Ca2MgGeS4 in P31m was studied in ML-DFT (r2SCAN), where its shear modulus equals 31.6 GPa. U2Cr2C3 in C2/m was studied in ML-DFT-PBEsol, where its shear modulus equals 109 GPa.